Calculated results with some random noise added

Compound & Case & Theory & Remark & Binding energy (positive if they attract) (Fermi level at the host's own trapped hole's level) [eV] \\
\hline
monoclinic HfO$_{2}$ & (Nb$_\text{Hf}$–Ca$_\text{Hf}$) defect complex & approximate HSE06 & the host may rearrange around Ca_Hf–Nb_Hf(+1); the host may rearrange around Ca_Hf(0) & 0.37 \\